# Approximate values from a learned model for materials that may not exist (not first-principles results)

crystal & space group & case & method & remark & result \\
\hline
cubic germanium(110) deposited on half-Heusler VFeSb(110) & - & - & ML-r2SCAN+rVV10 & this method failed a lab check & work of separation 2.90 J/m² \\
Nb6AlY & Pm-3 & (210) surface & ML-DFT (r2SCAN) & - & surface formation energy 1.89 J/m² \\